# Surrogate-model predictions for possibly hypothetical materials (not calculations)

## bilayer CdCl₂
ML-r2SCAN+rVV10 results
remark: this method failed a lab check
reversible work of separation per unit interface area: 0.181 J/m²

## BeU₄SeO₁₀F₄ (No. 6)
ML-HSE06+D3 results
formation energy: -3.19 eV/atom

## Pt(111) on VB(111) (CrB structure)
ML-r2SCAN+rVV10 results
remark: this method failed a lab check
interfacial cleavage energy: 4.81 J/m²

## Gd₃AlV₅Co₅Cu₂ (No. 189)
ML-DFT-r2SCAN results
formation energy: -0.09 eV/atom

## Bi₆MnGe₂S₁₄ (No. 143), at 300 K
ML-DFT-r2SCAN results
isotope-pure lattice thermal conductivity (LTC): 0.86 W/(m K)

## Ag (001) on Li₂CO₃ (001)
ML-r2SCAN+rVV10 results
remark: this method failed a lab check
interfacial cleavage energy: 0.39 J/m²

## a-Te-S-Si (11 at.% S and 9 at.% Si, balance Te)
ML-r2SCAN+D3 results
remark: a learned potential made the glass
energy of formation: 0.03 eV/atom

## amorphous silicon calcium yttrium oxide (Ca/(Si+Ca+Y) = 0.3, Y/(Si+Ca+Y) = 0.06)
ML-r2SCAN+rVV10 results
remark: a learned potential made the glass
material density: 2.79 g/cm³

## Lu3CuSiSe7 (P63)
ML-DFT-r2SCAN results
ion-clamped dielectric constant: 7.98

## Sr2CaPbSe4 (P4/mmm), interstitial Sr, in the growth that favours it most
ML-r2SCAN with HSE06 band edges results
remark: further charges may be stable
formation energy for E_F in the middle of the band gap: 3.21 eV

## ordered ZnS₀.₇₅Se₀.₂₅ (No. 115), V_Se
ML-r2SCAN with HSE06 band edges results
remark: further charges may be stable
E(0/1+) - E_VBM: 1.50 eV

## K₄ThPu₃S₈ (No. 23)
ML-r2SCAN+rVV10 results
bare plasma frequency ω_pl: 0.32 eV

## CeCr₂CuAs₂Se₉ (No. 2)
ML-DFT-HSE06 results
ion-clamped dielectric constant: 10.6

## Na₂Li₂Ba₂CaSi₂N₆ (No. 1)
ML-DFT-r2SCAN results
formation energy: -0.92 eV/atom

## bilayer CdI2O6
ML-r2SCAN+rVV10 results
remark: this method failed a lab check
reversible work of separation per unit interface area: 0.789 J/m²

## Y₅Al₉In₆N₂₀ (No. 13)
ML-DFT-r2SCAN results
static dielectric constant κ: 19.0